Estimates, from a fitted model

Columns: ML-estimated elastic constant C11 [gigapascals]; ML-estimated bulk modulus [GPa]; ML-estimated hardness [GPa]
MnAlPt2 228, 190, 4.2
TlFe2S5 60, 33, 1.7
La1.69Dy0.31Ti2O7 293, 160, 8
ErMnNi3.6Rh0.4 204, 140, 4.7
Pt2S5 158, 58, 3.7
W0.9Fe0.1 498, 320, 10
WNi3 375, 240, 6.3
NbPt 459, 250, 4.6
EuTl0.5Ga1.5 90, 45, 2.2
Rb3Li3Ga2O6 103, 58, 3.3
TlIn0.98Ga0.02Se2 41.3, 25, 1.1
TmNi2Al2C 231, 150, 7.0
Zr3Co29Si4Pt10 282, 210, 6.3
Pr2Ti2S7 (Fd-3m) 120, 80, 3.1
In5PdRh 155, 90, 3.5
Cs6Ge2Te3Br26 18.0, 11, 0.67
KTa0.98Al0.02O3 (Pm-3m) 415, 190, 8
PbW3O8 245, 140, 8
Al4As3PO16 63, 35, 6.6
K3LiS2O8 58, 33, 1.5
VTeMo 161, 90, 3.6
Pd2VGa 185, 160, 3.3
Y0.06Tb0.94 68, 39, 0.58
Cu1.92O0.78N0.255Co0.045 139, 100, 2.6